Rough figures, taken from calculations and perturbed at random

With approximate HSE06, we obtain for the Zr interstitial carrying total charge +2 in orthorhombic Si2N2O (unpaired electrons: 2) a diffusion barrier (along [0 0 1]) of 1.47 eV.
With approximate HSE06, we obtain for Br_int in charge state +1 in α-quartz SiO2 a long-range migration barrier (along [0 0 1]) of 0.46 eV.
Calculations on the 0 state of O interstitial in Si3N4 (β-phase) with approximate HSE06 yield a diffusion barrier (along [0 0 1]) of 1.3 eV.
Calculations on migration of interstitial argon in MoS2 (P63/mmc) (bulk 2H, charge 0) with approximate HSE06 (remark: r2SCAN's barrier changed by -0.35 eV from the smaller supercell to the larger, so it may not be converged in the cell's size) yield a diffusion barrier (within the (0 0 1) plane) of 1.58 eV.
With approximate r2SCAN, we obtain for B_i in Ti (hcp) a migration energy (within the (0 0 1) plane) of 0.69 eV.
With approximate r2SCAN, we obtain for interstitial Si with charge +2 in rhombohedral LiTaO3 a rate-limiting migration barrier (in all three dimensions) of 2.28 eV.
With approximate r2SCAN, we obtain for interstitially diffusing Ti in charge state +4 in In2O3 (bixbyite) (remark: In r2SCAN a form with the displaced host atom further from the guest, or the host further rearranged, lies up to 0.2 eV below the lowest compact form) an energy barrier for diffusion (excluding formation) (in all three dimensions) of 1.8 eV.
With approximate r2SCAN, we obtain for Fe_int carrying total charge +2 in GeO2 (P42/mnm) (rutile) (remark: At the highest saddle the closed shell isn't the lowest electronic state; If the spin changes on the way, to 4 unpaired electrons, the barrier in r2SCAN could be as low as 0.62 eV; If the spin changes on the way, to 2 unpaired electrons, the barrier in r2SCAN in the smaller cell could be as low as 1.18 eV) a migration barrier (along [0 0 1]) of 3.48 eV.
With approximate r2SCAN, we obtain for vacancy-mediated Cr_Ir (V_Ir partner) in Ir (Fm-3m) (fcc) an activation energy for migration (in all three dimensions) of 2.73 eV.
With approximate r2SCAN, we obtain for diffusing Ru interstitials in charge state +1 in SrTiO3 (I4/mcm) (tetragonal, unpaired electrons: 1) (remark: The search reached its limit of time before it had tried every likely hop, so a lower path is likelier than usual; The lowest form's or the saddle's largest moves, in the smaller cell and then in HSE06, add up to over 0.8 Å, so HSE06's value is less sure) a migration barrier (in all three dimensions) of 1.8 eV.
With approximate HSE06, we obtain for interstitial Fe diffusion in InGaAs2 (P-4m2) (ordered zinc-blende, charge +1, unpaired electrons: 3) (remark: The search reached its limit of time before it had tried every likely hop, so a lower path is likelier than usual) an energy barrier for diffusion (excluding formation) (within the (0 0 1) plane) of 0.64 eV.
With approximate HSE06, we obtain for ruthenium migration by the interstitial mechanism in SiC (F-43m) (3C, charge +2) an activation energy for migration (in all three dimensions) of 3.35 eV.
With approximate r2SCAN, we obtain for Mg_Ta–V_Ta pair in TaC (Fm-3m) (rock-salt) (remark: The lowest form has the vacancy as far from the guest as the definition allows, so they may repel, and be kept together only by the definition) a long-range migration barrier (in all three dimensions) of 5.19 eV.
Calculations on Mg on Pt moving with a neighbouring V_Pt in fcc Pt with approximate r2SCAN yield a long-range migration barrier (in all three dimensions) of 0.77 eV.
Calculations on migration of interstitial Pt in ZrSiO4 (I41/amd) (zircon-type, charge 0) with approximate r2SCAN yield a migration barrier (along [0 0 1]) of 0.57 eV.
Calculations on the interstitial Ru atom with charge 0 in zinc-blende AlAs (unpaired electrons: 2) with approximate HSE06 yield a migration barrier (in all three dimensions) of 1.72 eV.
Calculations on Pd in interstitial configuration in the 0 charge state in La2O3 (hexagonal) with approximate HSE06 yield a migration barrier (within the (0 0 1) plane) of 0.1 eV.
With approximate HSE06, we obtain for Ge atom at an interstitial site [+2] in Y3Al5O12 (Ia-3d) (garnet) a migration enthalpy (along [1 1 -1]) of 0.86 eV.
Calculations on Re_Nb + V_Nb complex in Nb (Im-3m) (bcc) with approximate r2SCAN yield a migration energy (in all three dimensions) of 1.87 eV.
Calculations on S_O with a neighbouring V_O, q = 0 in HfSiO4 (I41/amd) (zircon-type) with approximate r2SCAN (remark: At the highest saddle the closed shell isn't the lowest electronic state) yield an activation energy for migration (in all three dimensions) of 4.4 eV.
Calculations on As_C + V_C complex in the -1 charge state in C (diamond-cubic) with approximate r2SCAN (remark: r2SCAN's barrier changed by -0.77 eV from the smaller supercell to the larger, so it may not be converged in the cell's size) yield a diffusion barrier (in all three dimensions) of 8.22 eV.
With approximate r2SCAN, we obtain for Sn_Ge–V_Ge pair in the -1 charge state in Ge (diamond-cubic, unpaired electrons: 1) (remark: At the lowest form or the saddle a carrier is only weakly bound, and spreads over much of the supercell; The program warned of excitonic_instability at the lowest form or on the highest hop, so an electronic state may not be the lowest) an energy barrier for diffusion (excluding formation) (in all three dimensions) of 0.44 eV.
With approximate r2SCAN, we obtain for mobile interstitial F in ZrN (rock-salt) an activation energy for migration (in all three dimensions) of 1.77 eV.